ML estimates for real and hypothetical materials (not calculations).

Rb2LiScF6 (Fm-3m) by ML-DFT-r2SCAN (remark: without LO-TO splitting) => highest-frequency Γ mode without LO–TO splitting 503 1/cm
RbLiU2S5 (I4/mcm), neutral S vacancy, S-rich by ML-r2SCAN+rVV10 => defect formation enthalpy ΔHf 3.10 eV
Nb2Pt (P42/mnm) by ML-DFT-r2SCAN => estimated E_gap 0.00 eV
aluminum monosulfide (AlS) (R3m), H interstitial by an ML model of the study of a defect (r2SCAN+rVV10, against HSE06's band edges) (remark: further charges may be stable) => mid-gap defect formation energy in the most favourable chemical-potential limit 1.53 eV
amorphous Hf0.9La0.1O1.67N0.19 on 4H-SiC by ML-r2SCAN with hybrid band edges (remark: a learned potential made the glass; this method failed a lab check) => conduction-band offset ΔEc (Hf0.9La0.1O1.67N0.19 relative to 4H-SiC) 0.59 eV
Fm-3m TaN(100) on Fm-3m SrF2(111) by ML-r2SCAN+rVV10 (remark: this method failed a lab check) => work per unit area to separate the interface into two free surfaces 0.83 J m⁻²
Hf3Ge (P42/n) by ML-DFT (LDA) => estimated E_gap 0.00 eV
TaSiAlOx glass (Ta:Si:Al = 73:22:5) by ML-r2SCAN with HSE06's shift (remark: a learned potential made the glass; this method failed a lab check) => estimated Tauc bandgap Eg 4.84 eV